According to ML-r²SCAN, In2GaMoAuS6 (Pc) has a r2SCAN-calculated ε_inf of 7.8.
According to ML-r2SCAN+rVV10, a film of cubic YMg (111) on rhombohedral RbSmO2 (0001) (remark: this method failed a lab check) has an ideal work of separation of 0.2 J/m^2.
At the ML-r2SCAN+rVV10 with HSE06 band edges level, the Ce (001)–ZrO2 (001) (baddeleyite type) interface shows a φ_Bn of 0.8 eV.
At the ML-r2SCAN+rVV10 level, TiAl(101) on Ti-ended Ti2AlC(0001) (211 MAX structure) (remark: this method failed a lab check) shows an ideal work of separation of 4.2 J/m^2.
According to ML-HSE06, C20H18MgN6O10 (P-1, triclinic) has a predicted energy band gap of 3.5 eV.
According to ML-r2SCAN+rVV10, LiRhCuSn (F-43m, cubic) has a bulk modulus K of 131 GPa.
At the ML-r²SCAN level, Ba2InMn3O7 (Pmmm) shows a rigidity modulus of 65 GPa.
According to ML-r2SCAN+rVV10, the (110) surface of LaScAs2Se6 (C2221) (from the bulk band edges) has a VBM depth below vacuum of 5.4 eV.
According to ML-r²SCAN, Nb6CrGa (Pm-3, cubic) has a rigidity modulus of 83 GPa.
At the ML-r2SCAN+rVV10 level, a neutral missing O atom in Lu(TeO3)Cl (P2_1/c, monoclinic) (oxygen-rich environment) shows a defect formation enthalpy ΔH_f of 3.5 eV.
According to ML-r²SCAN, the (100) surface of ZrNb3C4 (Pm-3m) has a surface energy per unit area of 1.5 J/m^2.
According to ML-r2SCAN+rVV10, the SbPt2Te3 bilayer (remark: this method failed a lab check) has a W_sep of 0.61 J/m^2.
According to ML-r²SCAN, a (02-27)-oriented gamma-silver sulfide iodide surface (from the bulk band edges) has a VBM depth below vacuum of 5.8 eV.
According to ML-r2SCANh, CdMg3Ge4As8 (P-4, tetragonal) (remark: without LO-TO splitting) has a highest Γ-point phonon frequency of 310 cm⁻¹.
According to ML-r²SCAN, a single iron impurity atom in platinum has a solution energy relative to the elemental solute of -1.4 eV.
According to ML-HSE06, a (110)-oriented nickel ferrite surface (Pma2, orthorhombic) (from the bulk band edges) has a VBM depth below vacuum of 6.5 eV.
According to ML-r²SCAN, lanthanum fluoride (Cmcm, orthorhombic) has an electronic dielectric constant of 2.7.
According to ML-HSE06, KSmS2 (R-3m) has an electronic dielectric constant of 4.4.
According to ML-r2SCAN+rVV10 with HSE06 band edges, a film of tetragonal PbTiO3 (100) on cubic ErAuSn (110) (remark: 4f levels left out) has a VBM of PbTiO3 relative to ErAuSn of -2.8 eV.
At the ML model of a dielectric-dependent hybrid + spin-orbit coupling level, the Ba0.5Sr0.5Hf0.25Ti0.75O3–K0.5Ag0.5TaO3 heterointerface on a (001) SrTiO3 substrate (remark: this method failed a lab check) shows a CBM of K0.5Ag0.5TaO3 relative to Ba0.5Sr0.5Hf0.25Ti0.75O3 of 0.1 eV.
At the ML-r²SCAN level, calcium in tantalum at 600 K shows a ΔG_seg (bulk → GB) of -1.2 eV.
At the ML-HSE06 level, Rh4TiSi5O18 (Pm, monoclinic) shows a formation energy from the elements of -2.1 eV per atom.
At the ML-r2SCAN+rVV10 level, a film of orthorhombic ZnSiN2 (010) on orthorhombic CaB2O4 (001) (remark: this method failed a lab check) shows an ideal work of separation of 1.1 J/m^2.
According to ML-r²SCAN, GaP (110) covered by Nb4N5 has an areal energy density of the interface of 1.7 J/m^2.